{"compound": "tetragonal Pd₄S (110) on top of orthorhombic KNbO₃ (100)", "method": "ML-r2SCAN+rVV10 with HSE06 band edges", "remark": "this method failed a lab check", "Schottky barrier to the conduction band [eV]": 0.3}
{"compound": "orthorhombic Mo₂C (101) on top of monoclinic ZrO₂ (111)", "method": "ML-r2SCAN+rVV10 with HSE06 band edges", "remark": "this method failed a lab check", "Schottky barrier to the conduction band [eV]": 1.2}
{"compound": "hexagonal WN (101̄0) on top of tetragonal AgAlSe₂ (110), coincidence cell 3", "method": "ML-r2SCAN+rVV10 with HSE06 band edges", "remark": "this method failed a lab check", "Schottky barrier to the conduction band [eV]": 1.1}
{"compound": "hexagonal AuSn (0001) on top of trigonal GaAsO₄ (011̄2)", "method": "ML-r2SCAN+rVV10 with HSE06 band edges", "remark": "this method failed a lab check", "Schottky barrier to the conduction band [eV]": 1.3}
{"compound": "hcp Os (0001) on top of 2H-AgAlO₂ (101̄0)", "method": "ML-r2SCAN+rVV10 with HSE06 band edges", "remark": "this method failed a lab check", "Schottky barrier to the conduction band [eV]": 1.0}
{"compound": "monoclinic CoGe (001) on top of tetragonal AuI (001)", "method": "ML-r2SCAN+rVV10 with HSE06 band edges", "remark": "this method failed a lab check", "Schottky barrier to the conduction band [eV]": 1.5}
{"compound": "tetragonal NbAs (001) on top of triclinic CaGe₂O₅ (101̄), coincidence cell 3", "method": "ML-r2SCAN+rVV10 with HSE06 band edges", "remark": "this method failed a lab check", "Schottky barrier to the conduction band [eV]": 1.0}
{"compound": "P63/m Nb3S4(10-10) on 4H SiC(10-10)", "method": "ML-r2SCAN+rVV10 with HSE06 band edges", "remark": "this method failed a lab check", "Schottky barrier to the conduction band [eV]": 1.6}
{"compound": "Fd-3m LuRh2(100) on F-43m LiAlGe(110)", "method": "ML-r2SCAN+rVV10 with HSE06 band edges", "remark": "this method failed a lab check", "Schottky barrier to the conduction band [eV]": 0.4}
{"compound": "L10 MnPt (110) on top of pyrite-type PtAs₂ (110)", "method": "ML-r2SCAN+rVV10 with HSE06 band edges", "remark": "this method failed a lab check", "Schottky barrier to the conduction band [eV]": 0.2}
{"compound": "tetragonal MnIr (110) on top of rhombohedral GeTe (112̄0)", "method": "ML-r2SCAN+rVV10 with HSE06 band edges", "remark": "this method failed a lab check", "Schottky barrier to the conduction band [eV]": 0.5}
{"compound": "cubic Ta₃Al₂C (100) on top of cubic Ca₃SnO (110)", "method": "ML-r2SCAN+rVV10 with HSE06 band edges", "remark": "this method failed a lab check", "Schottky barrier to the conduction band [eV]": 0.5}